compound & symmetry & system & method & ΔM_net [Bohr magnetons] \\
\hline
CaAl6O10 & P21/c & neutral O vacancy, O-rich & ML-r²SCAN & 0.0 \\
W7C3 & Pnma & neutral W vacancy, W-rich & ML-r²SCAN & 0.0 \\
scheelite calcium chromate & - & neutral Ca monovacancy (V(Ca)), Ca-rich & ML-r²SCAN & 0.0 \\
As1 Pd2 V2 & P6₃/mmc, #194 & neutral Pd monovacancy (v(Pd)), Pd-rich & ML-r²SCAN & 0.0 \\
P1 S1 Zr1 & P4/nmm, #129 & neutral S monovacancy (V(S)), S-rich & ML-r²SCAN & 0.0 \\
Rh7 Ti1 & Immm, #71 & neutral Ti monovacancy (V(Ti)), Ti-rich & ML-r²SCAN & 0.0 \\
Ca3 Mn8 O36 Ru4 Sr9 & I4mm, #107 & neutral O monovacancy (V(O)), O-rich & ML-r2SCAN+U & 0.6 \\
O8 Sr1 Zn7 & P3m1, #156 & neutral O monovacancy (V(O)), O-rich & ML-r²SCAN & 0.0 \\